Estimates from a network trained on simulations for possibly hypothetical materials (not simulated directly).

With ML-r²SCAN, we obtain for RbInBrClF2 (P4/mmm) an electron mass (in the ab plane) of 0.55 m_e.
Calculations on Ag2SO4 (I-42m) with ML-r²SCAN yield an electron mass (in the ab plane) of 0.49 m_e.